Estimates for ideal, clean interfaces

formula & theory & remark & work of separation [J m-2] \\
\hline
film of D0a Cu$_{3}$Al(100) on tetragonal yttrium phosphate (110) & ML-estimated r²SCAN+rVV10 & this method failed a lab check: work of separation & 0.6 \\
film of orthorhombic molybdenum diphosphide (111) on tetragonal tin(101) & ML-estimated r²SCAN+rVV10 & - & 1.54 \\
Imma Ca3GeO(110) on Fm-3m K2PdCl6(111) & ML-estimated r²SCAN+rVV10 & - & 2.23 \\
film of tetragonal strontium disulfide (100) on double perovskite tricalcium tungstate (10$\bar{1}$) & ML-estimated r²SCAN+rVV10 & - & 1.16 \\
P42/mnm RuO2(110) on I4/m Ti5Te4(100) & ML-estimated r²SCAN+rVV10 & - & 1.03 \\
film of cubic lanthanum dihydride (110) on monoclinic Ta$_{2}$Te$_{3}$(20$\bar{1}$) & ML-estimated r²SCAN+rVV10 & - & 1.09 \\
film of hexagonal molybdenum mononitride (10$\bar{1}$0) on cubic SrMg(110) & ML-estimated r²SCAN+rVV10 & - & 2.19 \\
film of orthorhombic beryllium silicon nitride (010) on hexagonal barium nickelate (11$\bar{2}$0) & ML-estimated r²SCAN+rVV10 & - & 1.69 \\